Estimates, from a fitted model

# ML-estimated band gap [eV]; ML-estimated volume per atom [Å³]
In8S5.02Te9.98 is 1.3 30
TlCuSb3S6 is 1.2 24
BaAg2O2 is 2.9 18.5
Mg3Sb0.75As0.25N (Pm-3m, no. 221) is 1.1 16.4
AgB9PbO15 is 3.9 11.2
MgP2O6 is 8.5 11.6
AlO2SeS2Cl5 is 3.4 25
Ba3Ce2ZrO9 is 3.8 16.3
Ba3In4O9 is 2.7 15.9
BaSr2Sb1.99As0.01 is 1.5 41
Na6HgSe4 is 2.1 26
NaEu(PS3)2 is 2.3 23
Sr2Ni0.42Zn0.58TeO6 (C2/m, no. 12) is 3.9 12.6
RbTi2In5O12 is 3.3 13.0
YCu3Se2.9S0.1 is 1.0 19.5
GeHg0.8Mg1.2Se4 is 1.9 25
ZnP4 is 1.1 18.6
Rb2NiTe2 is 1.2 36
La1.8Sn1.2Te4 is 0.29 32
Ag2Bi0.75Sb0.25O3 is 1.6 15.1
Ge0.15Ca0.85Se is 2.6 26
CdSe0.48S0.52 is 2.0 26
Nd6Al2GeSe12.6S1.4 is 2.0 25
Li2NiSe2 is 0.9 17.3